# ML estimates for known or invented materials (not calculations)

Q: What does ML-r2SCAN+rVV10 give for a P2_1/c La2SiO5(010)/P2_1/m HfS3(001) junction?
A: The interface dipole is 0.21 eV.

Task: estimate the ML-r2SCAN+rVV10 result for P42/nmc HfO2(100) on P63/m Si3N4(10-10).
Answer: interface dipole -2.54 eV

Q: What does ML-r2SCAN+rVV10 give for a R-3m Sb2Te2Se(0001)/Fm-3m NiO(100) junction?
A: The interface dipole is -0.18 eV.

Q: What does ML-r2SCAN+rVV10 give for an I4_1/amd HfSiO4(100)/Fm-3m KBr(100) junction?
A: The interface dipole is 1.30 eV.

Task: estimate the ML-r2SCAN+rVV10 result for a Fm-3m Li2S(110)/Pnma GdScO3(001) junction.
Answer: interface dipole -0.16 eV

Q: What does ML-r2SCAN+rVV10 give for a P6_3/mmc Ti3AlC2(0001)/Pnma Bi2S3(100) junction?
A: The interface dipole is 0.09 eV.

Q: What does ML-r2SCAN+rVV10 give for a Cmcm InVO4(011)/I-42d CuInS2(103) junction?
A: The interface dipole is 0.09 eV.

Task: estimate the ML-r2SCAN+rVV10 result for an I-42m V3S(110)/F-43m VFeSb(110) junction.
Answer: interface dipole -0.56 eV

Task: estimate the ML-r2SCAN+rVV10 result for a P6_3/mmc Zr(0001)/Pn-3m Cu2O(110) junction.
Answer: interface dipole 0.52 eV

Q: What does ML-r2SCAN+rVV10 give for a Cmcm NbB(111)/Pnna GeAsSe(001) junction?
A: The interface dipole is -0.69 eV.

Q: What does ML-r2SCAN+rVV10 give for a Pnma SrCaSi(001)/F-43m AlSb(110) junction, coincidence cell 2?
A: The interface dipole is -1.97 eV.

Task: estimate the ML-r2SCAN+rVV10 result for a P4/mbm Hf3Si2(100)/R-3c CaCO3(10-11) junction.
Answer: interface dipole 1.14 eV

Q: What does ML-r2SCAN+rVV10 give for a Fm-3m ScS(100)/P4/nmm LaSF(001) junction, coincidence cell 2?
A: The interface dipole is -1.49 eV.

Task: estimate the ML-r2SCAN+rVV10 result for Pbam Bi2Al4O9(010) on Pnma Ba3GeO(010).
Answer: interface dipole 1.20 eV

Q: What does ML-r2SCAN+rVV10 give for a Fm-3m CaS(100)/P-4m2 AlInP2(100) [zincblende (110)] junction?
A: The interface dipole is -1.62 eV.

Q: What does ML-r2SCAN+rVV10 give for Fm-3m NaF(100) on F-43m GaSb(110)?
A: The interface dipole is -1.00 eV.

Q: What does ML-r2SCAN+rVV10 give for a Pbcn W2C(101)/I4_1/amd HfSiO4(100) junction?
A: The interface dipole is 0.15 eV.

Q: What does ML-r2SCAN+rVV10 give for F-43m TiNiSn(100) on Pa-3 RuS2(100)?
A: The interface dipole is -0.47 eV.

Task: estimate the ML-r2SCAN+rVV10 result for Pbam PbZrO3(100) on Pm-3m CsPbF3(110).
Answer: interface dipole 0.34 eV

Q: What does ML-r2SCAN+rVV10 give for a R-3m PtCoO2(0001)/R-3m KHoS2(0001) junction?
A: The interface dipole is 3.93 eV.

Task: estimate the ML-r2SCAN+rVV10 result for a F-43m BeS(110)/Fm-3m ZrO2(110) junction.
Answer: interface dipole 2.59 eV

Task: estimate the ML-r2SCAN+rVV10 result for R-3m RbTmS2(0001) on P63/mmc AgCoO2(0001).
Answer: interface dipole -3.11 eV

Task: estimate the ML-r2SCAN+rVV10 result for R-3m Sb2Te3(0001) on P63/mmc GaSe(0001).
Answer: interface dipole 0.03 eV

Task: estimate the ML-r2SCAN+rVV10 result for a Fm-3m Ag(111)/I-42d AgAlS2(101) junction.
Answer: interface dipole -0.57 eV

Q: What does ML-r2SCAN+rVV10 give for P63/mmc WB2(0001) on Fm-3m PbS(100)?
A: The interface dipole is 0.92 eV.

Q: What does ML-r2SCAN+rVV10 give for an I-42d CuPN2(101)/Pa-3 ZnSe2(100) junction?
A: The interface dipole is 0.15 eV.

Task: estimate the ML-r2SCAN+rVV10 result for an I4/mmm In(110)/I-42d CuAlTe2(001) junction.
Answer: interface dipole -1.26 eV

Q: What does ML-r2SCAN+rVV10 give for an Im-3m K(111)/F-43m GaSb(110) junction?
A: The interface dipole is -2.09 eV.

Task: estimate the ML-r2SCAN+rVV10 result for a R-3m Ba3V2O8(01-12)/Pnna GeAsSe(001) junction.
Answer: interface dipole -0.29 eV

Q: What does ML-r2SCAN+rVV10 give for Fm-3m Al(111) on F-43m DyNiSb(100)?
A: The interface dipole is 0.55 eV.

Task: estimate the ML-r2SCAN+rVV10 result for a P-3m1 SrZn2P2(0001)/Fm-3m PbSe(111) junction.
Answer: interface dipole 0.68 eV

Q: What does ML-r2SCAN+rVV10 give for Pnma SrRuO3(101) on R-3m Ba2NF(10-14)?
A: The interface dipole is 2.96 eV.